Surrogate-model predictions for real and hypothetical materials:

When a (010) slab of Li2HgGeTeS3 in Cm is calculated with ML-RPBE, the adsorption energy of CO by RPBE is -0.29 eV.
We ran ML-RPBE on a (011) slab of YV6Ge6 in Immm and found that its adsorption energy of N by RPBE is -1.40 eV.
We ran ML-RPBE on the (02-1) surface of Pt13O2 in P-1 and found that its adsorption energy of OH by RPBE is 0.72 eV.
We ran an ML model of the study of adsorption in HSE06 (starting from r2SCAN's structures) on the (11-26) surface of Pd3V9O4 in R32 and found that its adsorption energy of H by HSE06 is -0.98 eV.